- tetragonal La3Zn4ScSr2 (P-4m2, no. 115): ML-r2SCAN meta-GGA longitudinal elastic wave velocity (vl) 3.56 km/s
- Y6SnGe2Se3 (P-1): ML-r2SCAN+rVV10 longitudinal elastic wave velocity (vl) 4.78 km/s